Estimated by a model fitted to DFT

[surrogate r2SCAN+rVV10] nickel nitride (11-21)/SrCaGe(001) interface (remark: this method failed a lab check: work of separation): work of separation W_sep = 2.12 J/m²
[surrogate r2SCAN+rVV10] copper dialuminide (110)/titanium nitride (100) interface: work of separation W_sep = 1.35 J/m²
[surrogate r2SCAN+rVV10] AlTi4N3(0001)/scandium trialuminide (111) interface: work of separation W_sep = 4.37 J/m²
[surrogate r2SCAN+rVV10] Ta2GaC(0001)/lanthanum vanadate (010) interface (remark: this method failed a lab check: work of separation): work of separation W_sep = 1.94 J/m²
[surrogate r2SCAN+rVV10] KSmS2(10-14)/zinc telluride (100) interface: work of separation W_sep = 0.65 J/m²
[surrogate r2SCAN+rVV10] cobalt monosilicide (110)/ruthenium aluminide (110) interface: work of separation W_sep = 4.45 J/m²
[surrogate r2SCAN+rVV10] P-62m TaN(11-20) on Pna21 BeSiN2(100) (remark: this method failed a lab check: work of separation): work of separation W_sep = 2.55 J/m²
[surrogate r2SCAN+rVV10] nickel monoaluminide (110) on top of divanadium carbide (110) (remark: this method has passed no lab check, and failed one on pairs that react): work of separation W_sep = 3.59 J/m²
[surrogate r2SCAN+rVV10] Pd3Sn(111)/cubic carbon(111) interface (remark: this method failed a lab check: work of separation): work of separation W_sep = 3.77 J/m²
[surrogate r2SCAN+rVV10] Fm-3m ScB12(110) on I-43m Pd16S7(110): work of separation W_sep = 3.36 J/m²
[surrogate r2SCAN+rVV10] niobium triselenide (001)/yttrium dititanate (110) interface (remark: this method failed a lab check: work of separation): work of separation W_sep = 0.81 J/m²
[surrogate r2SCAN+rVV10] scandium(0001) on top of B-ended ditungsten boride (001) (remark: this method has passed no lab check, and failed one on pairs that react): work of separation W_sep = 4.21 J/m²